Surrogate-model predictions

When a defect pair of a Ta atom occupying a Hf lattice site and a Ti atom occupying a Hf lattice site (Ta_Hf–Ti_Hf) in baddeleyite-type HfO2 is calculated with ML-HSE, the pairing energy ((Ta_Hf-Ti_Hf)′′ formed from Ta_Hf′ + Ti_Hf′, positive means attraction) is 0.01 eV. We ran ML-estimated HSE on a defect pair of a Fe atom occupying an Al lattice site and a Na interstitial defect (Fe_Al–Na_i) in α-Al2O3 and found that its pairing energy (neutral pair from neutral constituents, positive means attraction) is 4.57 eV.